Surrogate-model predictions

Cmcm V2B3(010) on Pm-3m LiTl(100); estimated r²SCAN+rVV10; work per unit area to separate the interface into two free surfaces 2.3 J/m^2
Im-3m Na(100)/P63/m Si3N4(11-20); estimated r²SCAN+rVV10 (remark: this method failed a lab check: work of separation); work per unit area to separate the interface into two free surfaces 2.3 J/m^2